Within ML-r2SCAN with HSE06 band edges, V on Ga's site in GaN [F-43m] (in the growth that favours it most) (remark: further charges may be stable) is found to have a formation energy at the VBM for charge state 0 of 1.76 eV.
Within ML-r2SCAN+rVV10 with HSE06 band edges, tin on the bismuth site (Sn_Bi) in BaBi₂Ca₂ [No. 164] (growth conditions giving the lowest defect formation energy) (remark: further charges may be stable) is found to have a formation energy at the VBM for charge state 0 of 0.91 eV.
Within ML-r2SCAN with HSE06 band edges, zirconium on the scandium site (Zr_Sc) in CuScTe₂ [No. 156] (growth conditions giving the lowest defect formation energy) (remark: further charges may be stable) is found to have a formation energy at the VBM for charge state 0 of 0.95 eV.
Carbon on the sulfur site (C_S) in ReS₆Se₂ [No. 14] (growth conditions giving the lowest defect formation energy) was studied in ML-r2SCAN with HSE06 band edges (remark: further charges may be stable), where its formation energy at the VBM for charge state 0 equals 3.30 eV.
Within ML-r2SCAN with HSE06 band edges, Co on Mg's site in CaMg3SiN4 [I41/a] (in the growth that favours it most) (remark: further charges may be stable) is found to have a formation energy at the VBM for charge state 0 of 1.21 eV.
F on Se's site in MgCdSe2 [I-42d] (in the growth that favours it most) was studied in ML-r2SCAN+rVV10 with HSE06 band edges (remark: further charges may be stable), where its formation energy at the VBM for charge state 0 equals 2.13 eV.
Within ML-r2SCAN+rVV10 with HSE06 band edges, a selenium self-interstitial (Seᵢ) in AlGa₇Se₂₀ [No. 5] (growth conditions giving the lowest defect formation energy) (remark: further charges may be stable) is found to have a formation energy at the VBM for charge state 0 of 1.09 eV.
Within ML-r2SCAN+rVV10 with HSE06 band edges, silicon on the gallium site (Si_Ga) in Ga₄GeSb₂Te [No. 121] (growth conditions giving the lowest defect formation energy) (remark: further charges may be stable) is found to have a formation energy at the VBM for charge state 0 of 1.38 eV.